Estimates from a network trained on simulations for possibly hypothetical materials (not simulated directly):

- InGa(BO3)2 [R-3, No. 148]: ML-r²SCAN + spin-orbit coupling r2SCAN gap with SOC 4.27 eV